These calculated values have been blurred a little, so none is exact.

Within approximate hybrid DFT (HSE06), the pair binding energy (p-type limit, E_F = E_v, positive = bound) for As incorporated on the N sublattice paired with Cd incorporated on the Ga sublattice in gallium(III) nitride (remark: As_N–Cd_Ga(+3) can rearrange into a lower defect; As_N–Cd_Ga can rearrange into a lower defect) comes to about 1.7 eV.
[approximate hybrid DFT (HSE06)] The pair binding energy ((Cl_O–F_O)^{2+} formed from Cl_O^{+} + F_O^{+}, positive = bound) for Cl incorporated on the O sublattice paired with F incorporated on the O sublattice in monoclinic zirconium oxide is about -0.4 eV.
The approximate DFT (r2SCAN) number for the pair binding energy ((F_S–Ta_Mo)^{-} formed from F_S^{0} + Ta_Mo^{-}, positive = bound) of F incorporated on the S sublattice paired with Ta incorporated on the Mo sublattice in 2H-molybdenum(IV) sulfide (P63/mmc) is about 0.29 eV.
The short answer is that the approximate PBE0 pair binding energy ((C_O–Si_Hf)^{3+} formed from C_O^{3+} + Si_Hf^{0}, positive = bound) for C on O's site next to Si on Hf's site in monoclinic HfO2 (P21/c) is 2.80 eV.
Property: pair binding energy ((Va_S–Va_S)^{4+} formed from Va_S^{2+} + Va_S^{2+}, positive = bound); system: a sulfur divacancy in zinc blende ZnS; approximate hybrid DFT (HSE06) value: about -1.50 eV.
With approximate PBE0, the pair binding energy ((N_O–Y_Hf)^{+} formed from N_O^{2+} + Y_Hf^{-}, positive = bound) for N incorporated on the O sublattice paired with Y incorporated on the Hf sublattice in ordered Hf0.5Zr0.5O2 (Pc, atomically ordered alloy) (remark: N_O–Y_Hf(+1) is lower with its parts further apart) is 0.5 eV.
Note that the approximate PBE0 pair binding energy ((C_Si–Va_O)^{0} formed from C_Si^{0} + Va_O^{0}, positive = bound) for C incorporated on the Si sublattice paired with a vacant O site in alpha-quartz silicon dioxide (remark: C_Si–v_O(0) may not be converged; C_Si–v_O(0) has rearranged away from the named sites) is about 0.7 eV.
In the case of Al incorporated on the Si sublattice paired with P incorporated on the Si sublattice in disilicon dinitride oxide (Cmc21) (remark: some electrons of P_Si(-3) may be the host's own), the pair binding energy (n-type limit, E_F = E_c, positive = bound) from approximate hybrid DFT (HSE06) is about -1.5 eV.
The table lists the approximate PBE0 pair binding energy ((N_O–Sr_La)^{-} formed from N_O^{0} + Sr_La^{-}, positive = bound) for N incorporated on the O sublattice paired with Sr incorporated on the La sublattice in rhombohedral lanthanum aluminum oxide as 0.02 eV.
Note that the approximate hybrid DFT (HSE06) pair binding energy (p-type limit, E_F = E_v, positive = bound) for Be at a substitutional site paired with P at a substitutional site in cubic diamond (carbon) is 1.62 eV.
Note on a P-on-In antisite defect paired with a P-on-In antisite defect in indium(III) phosphide: pair binding energy ((P_In–P_In)^{0} formed from P_In^{0} + P_In^{0}, positive = bound) with approximate hybrid DFT (HSE06) is about 1.11 eV.
